Estimated by a model fitted to DFT

ML-r²SCAN+rVV10 run on hexagonal MoSe₂(0001) grown on cubic PbS(100) finished: ideal work of separation = 0.4 J/m²
ML-r²SCAN+rVV10 run on hexagonal TaSi₂(0001) grown on monoclinic Co₂Al₉(101) finished: ideal work of separation = 3.6 J/m²
ML-r²SCAN+rVV10 run on tetragonal Hf₅Te₄(110) grown on body-centered cubic Nb(110) finished: ideal work of separation = 2.3 J/m²
ML-r²SCAN+rVV10 run on cubic SrO(100) grown on cubic AgBr(100) finished: ideal work of separation = 0.6 J/m²
ML-r²SCAN+rVV10 run on Pm-3m BaNbO3(100) on Fm-3m Al(111) finished: ideal work of separation = 1.5 J/m²
ML-r²SCAN+rVV10 run on cubic ScB₁₂(110) grown on hexagonal AlN(112̄0) (remark: this method failed a lab check: work of separation) finished: ideal work of separation = 3.2 J/m²
ML-r²SCAN+rVV10 run on tetragonal TaMoN(001) grown on antiferroelectric PbZrO₃(001) (remark: this method failed a lab check: work of separation) finished: ideal work of separation = 2.2 J/m²
ML-r²SCAN+rVV10 run on P6422 TaSi2(0001) on P63/mmc NbSe2(0001) finished: ideal work of separation = 1.4 J/m²